Estimates, from a fitted model

For each compound: ML-estimated band gap [eV]; ML-estimated volume per atom [Å³/atom]; ML-estimated heat of formation [eV per atom]; ML-estimated thermal conductivity [W/m·K]; ML-estimated Debye characteristic temperature [K]
RbH1.2Li0.8I3O9 4.14 15.02 -0.9 0.72 233
FeLa₂NiO₆ 1.01 11.74 -2.7 3.9 408
Fe₀.₈₅Ru₀.₁₅Si [P2₁3] 0.10 11.53 -0.43 7.1 650
Ru0.97Ir0.03S1.95 1.38 14.60 -0.69 18 537
Ca₀.₆₈Cd₀.₃₂O [Fm3̄m] 3.93 13.57 -2.7 6.0 503
AuCr0.85Ga0.15S2 1.46 18.89 -0.60 1.7 220
NbPdI4 [P-6m2] 1.21 32.1 -0.57 0.9 126
Zn3Te2Cl2 2.80 26.2 -0.9 1.1 189
Zn₀.₈Cd₀.₂AgPS₄ 2.70 21.0 -0.51 0.9 261
CdO₄Y₂ 4.18 14.94 -3.2 5.0 399
In₁.₈Pr₀.₂O₃ 3.65 12.87 -2.1 3.9 416
Ba₀.₈Cd₀.₂S 3.14 29.4 -2.1 1.3 232
Al0.06In0.94P 1.51 25.1 -0.37 18 308
Cd₀.₇₅Zn₀.₂₅Cr₂S₄ 1.61 18.82 -0.9 3.8 316
B₆Ba₉Bi₂O₃₀Te₃ 3.03 14.61 -2.5 1.3 333
BiSe₃Yb 0.54 27.0 -1.1 0.9 177